# Approximate values from a learned model for real and hypothetical materials

When Cu(001) on TiO2(100) (rutile structure) is calculated with ML-r²SCAN+rVV10 with HSE06 band edges, the ΦBn is 0.28 eV.
When the monoclinic tungsten trioxide-type WO3(001)–Au(111) interface is calculated with ML-r²SCAN+rVV10 with HSE06 band edges, the ΦBn is 0.41 eV.
When the fluorite-type CaF2(111)–Re(0001) interface is calculated with ML-r²SCAN+rVV10 with HSE06 band edges, the ΦBn is 3.70 eV.
When the orthorhombic perovskite-type SrHfO3(001)–Pt3Sn(111) interface is calculated with ML-r²SCAN+rVV10 with HSE06 band edges, the ΦBn is 2.73 eV.
We ran ML-r²SCAN+rVV10 with HSE06 band edges on the monazite-type LaPO4(001)–Re(0001) interface and found that its ΦBn is 3.13 eV.
When Ag(001) on AlN(11−20) (wurtzite structure) is calculated with ML-r²SCAN+rVV10 with HSE06 band edges, the ΦBn is 2.97 eV.
When In(101) on LaScO3(001) (orthorhombic perovskite structure) is calculated with ML-r²SCAN+rVV10 with HSE06 band edges, the ΦBn is 2.22 eV.
We ran ML-r²SCAN+rVV10 with HSE06 band edges on Cd(0001) on ThO2(110) (fluorite structure) and found that its ΦBn is 2.90 eV.
We ran ML-r²SCAN+rVV10 with HSE06 band edges on the antifluorite-type Na2O(110)–Cu(001) interface and found that its ΦBn is 0.82 eV.
We ran ML-r²SCAN+rVV10 with HSE06 band edges on the berlinite-type GaPO4(01−12)–TiN(001) interface and found that its ΦBn is 1.82 eV.
We ran ML-r²SCAN+rVV10 with HSE06 band edges on the Sr-terminated orthorhombic perovskite-type SrZrO3(101)–Sb(0001) interface and found that its ΦBn is 3.15 eV.
When the zinc blende-type BAs(110)–Mo(110) interface is calculated with ML-r²SCAN+rVV10 with HSE06 band edges, the ΦBn is 1.40 eV.
We ran ML-r²SCAN+rVV10 with HSE06 band edges on the fluorite-type BaF2(110)–Sc(0001) interface and found that its ΦBn is 1.68 eV.
When the rock salt-type NaCl(110)–NiAl(110) interface is calculated with ML-r²SCAN+rVV10 with HSE06 band edges, the ΦBn is 3.05 eV.
When Cd(0001) on ScPO4(100) (zircon structure) is calculated with ML-r²SCAN+rVV10 with HSE06 band edges, the ΦBn is 1.57 eV.
We ran ML-r²SCAN+rVV10 with HSE06 band edges on the Sr-terminated orthorhombic perovskite-type SrSnO3(010)–Rh(001) interface and found that its ΦBn is 0.63 eV.
We ran ML-r²SCAN+rVV10 with HSE06 band edges on the scheelite-type BaWO4(001)–La(111) interface and found that its ΦBn is 1.07 eV.
When the SiC(11−20) (4H type)–Zr(0001) interface is calculated with ML-r²SCAN+rVV10 with HSE06 band edges, the ΦBn is 1.35 eV.
When the orthorhombic perovskite-type NaTaO3(010)–TiAl(101) interface is calculated with ML-r²SCAN+rVV10 with HSE06 band edges, the ΦBn is 0.02 eV.
When the matlockite-type LaOCl(001)–Ag(111) interface is calculated with ML-r²SCAN+rVV10 with HSE06 band edges, the ΦBn is 1.64 eV.
When Pb(111) on MgAl2O4(001) (spinel structure) is calculated with ML-r²SCAN+rVV10 with HSE06 band edges, the ΦBn is 3.11 eV.
We ran ML-r²SCAN+rVV10 with HSE06 band edges on the orthorhombic perovskite-type CaZrO3(001)–RuAl(110) interface and found that its ΦBn is 1.88 eV.
We ran ML-r²SCAN+rVV10 with HSE06 band edges on the β-NaFeO2-type LiGaO2(010)–Sr(111) interface and found that its ΦBn is 0.72 eV.
We ran ML-r²SCAN+rVV10 with HSE06 band edges on the scheelite-type SrMoO4(001)–Re(0001) interface and found that its ΦBn is 0.97 eV.